Predictions of a model fitted to DFT for known or invented materials (not calculations)

## amorphous In60Zn23Ga17 oxide
ML-r2SCAN+rVV10 results
remark: a learned potential made the glass
energy of formation: -1.77 eV/atom